These calculated values have been blurred a little, so none is exact.

The entry for Sb replacing As or P at the interface of In0.5Ga0.5As grown on InP(001) (0.72 × 10¹⁴ atoms per square centimeter) records the approximate r2SCAN meta-GGA energy to transfer the dopant from the In0.5Ga0.5As interior to the interface as 0.0 eV.
The approximate HSE06 hybrid DFT E(impurity at interface) − E(impurity in bulk Ge) for interstitial chlorine at the interface of germanium grown on (110)-oriented silicon (1.59 × 10¹⁴ atoms per square centimeter) (remark: another sort of site lies lower) is 0.0 eV.
Entry for bismuth substituted for arsenic at the interface of In0.5Al0.5As grown on In0.5Ga0.5As(001) (1.44 × 10¹⁴ atoms per square centimeter): approximate HSE06 hybrid DFT energy to transfer the dopant from the In0.5Al0.5As interior to the interface = about -0.1 eV.
Modelling Te in place of N at the interface of Al0.25Ga0.75N on GaN(0001) (2.85×10¹⁴ per cm²) with approximate r2SCAN meta-GGA, one finds that the energy to transfer the dopant from the GaN interior to the interface is -0.03 eV.
The short answer is that the approximate r2SCAN meta-GGA energy to transfer the dopant from the GaAs interior to the interface for O in an interfacial interstitial site of the GaAs/Ge(001) heterostructure (0.78 × 10¹⁴ atoms per square centimeter) (remark: a nearly equal site gives another shift) is -0.5 eV.
Within the approximate HSE06 hybrid DFT approximation, the energy to transfer the dopant from the AlN interior to the interface for arsenic substituted for nitrogen at the interface of AlN grown on GaN(0001) (2.85 × 10¹⁴ atoms per square centimeter) takes the value -1.46 eV.
